Machine-learning estimates, not calculations

surrogate HSE06 gives a complex of a V_Al vacancy and a Li_i interstitial in α-Al2O3 (remark: shallow levels aren't counted) a (+1/0) level measured from the valence band maximum of 0.94 eV.
ML-HSE06 predicts that F on O's site next to P on O's site in α-quartz SiO2 has a fixed-charge binding energy for F_O(+1) + P_O(+1) → F_O–P_O(+2) of -0.31 eV.
ML-HSE06 gives one Pt atom in place of a host C atom directly beside a single N atom replacing C in zinc-blende SiC (remark: shallow levels aren't counted) a E(+3/+2) − E_VBM of 0.25 eV.
ML-HSE06 gives the Sc_Ti-Zn_Ti complex in anatase (TiO2) a binding energy (positive if they attract) (between neutral defects) of 0.54 eV.
ML-HSE06 gives C(N) diffusing via V(N) with charge +2 in Si2N2O (orthorhombic) a migration enthalpy of 3.96 eV.
ML-HSE06 gives a pair made of Mo replacing Ga and interstitial vanadium in 3C-gallium(III) phosphide (remark: shallow levels aren't counted) a (+1/0) CTL below the CBM of 1.05 eV.
ML-estimated HSE06 predicts that the first-neighbour pair formed by O at an interstitial site and Cu at a site normally held by La in hexagonal La2O3 (P-3m1) has a binding energy with the Fermi level at the conduction band's bottom of -0.13 eV.
surrogate r2SCAN gives interstitial Nb atoms with charge +3 in bixbyite In2O3 a long-range migration barrier of 1.81 eV.